Surrogate-model predictions

Fm-3m LaS(100) on C2/m TiO(20-1) by estimated r2SCAN+rVV10 → ideal work of separation 1.1 J/m2
Cmce Ga(100) grown on P63/mcm Ti5Si3(0001) by estimated r2SCAN+rVV10 → ideal work of separation 3.19 J/m2